{"formula": "AsC2Ta4", "sg": "P63/mmc, No. 194", "xc": "ML-r2SCAN", "reflectance (λ = 650 nm) [%]": 58.1}
{"formula": "As2Pt4RhZr", "sg": "P4/mmm, No. 123", "xc": "ML-r2SCAN", "reflectance (λ = 650 nm) [%]": 54.9}
{"formula": "BaSr3Zn8Ga8", "sg": "Pmc21", "xc": "ML-r2SCAN", "reflectance (λ = 650 nm) [%]": 61.3}
{"formula": "WVRuRh", "sg": "Pmmm", "xc": "ML-r2SCAN", "reflectance (λ = 650 nm) [%]": 63.4}
{"formula": "Cu3Mo2Ru", "sg": "P4/mmm, No. 123", "xc": "ML-r2SCAN", "reflectance (λ = 650 nm) [%]": 66.2}
{"formula": "Ba2AgZn2Al", "sg": "Ibam", "xc": "ML-r2SCAN", "reflectance (λ = 650 nm) [%]": 60.5}
{"formula": "Zr3Sc3Zn3Ge2O", "sg": "Pmm2", "xc": "ML-r2SCAN", "reflectance (λ = 650 nm) [%]": 49.5}
{"formula": "ErGa4", "sg": "I4/mmm, No. 139", "xc": "ML-r2SCAN", "reflectance (λ = 650 nm) [%]": 64.2}